Ir(111) on CaF2(110) (fluorite structure)
functional: ML-r2SCAN+rVV10 with HSE06 band edges
electron Schottky barrier: 5.15 eV